# Output of a DFT surrogate for real and hypothetical materials (not calculations)

Ba3In2 in I4/mmm was studied in ML-r2SCAN, where its ρ_calc equals 4.88 g/cm^3.
CaLaAsTe in R3m was studied in ML-r²SCAN+rVV10 and r²SCAN, where its maximum squared thickness-shear coupling factor equals 0.3 %.
Within ML-r²SCAN+rVV10, ordered Sr0.5Ca0.5S in P4/nmm is found to have a phonon free energy Fph(200 K) of 14.2 meV/atom.
LaAg2Sn2 in I4/mmm was studied in ML-r2SCAN, where its T_vis of a 10 nm film equals 26.9 %.
Within ML-r²SCAN+rVV10 and r²SCAN, KNdGeS4 in P21 is found to have a max. coupling kt² of 3.38 %.
NiVMo14 in Cmmm was studied in ML-r2SCAN, where its E_coh (SOC) equals 5.49 eV atom⁻¹.
Within ML-r2SCAN, Sn2CuBi in P4/mmm is found to have a spectral reflectance R(λ) at 550 nm of 77.6 %.
Within ML-r2SCAN, Sc3B12Bi in P4/mmm is found to have a spectral reflectance R(λ) at 550 nm of 42.4 %.
Within ML-HSE06 with spin–orbit coupling, GaAs0.25Sb0.75/Cd0.4375Mg0.5625S on InAs(001) is found to have an estimated energy gap of Cd0.4375Mg0.5625S of 2.66 eV.
Within ML-r2SCAN, K2BaTiSe4 in I-42m is found to have a r2SCAN Eg w/o SOC of 2.08 eV.
Ra4Hf2Ge3S11 in Pca2_1 was studied in ML-r²SCAN+rVV10, where its estimated Eg (direct) equals 1.39 eV.
Within ML-r2SCAN, NiCuPtGa in Pmmm is found to have a transverse sound velocity of 2.56 km s⁻¹.